- Si2Ag4SnGe3 in Cm: ML-r²SCAN ωp,max 4.57 eV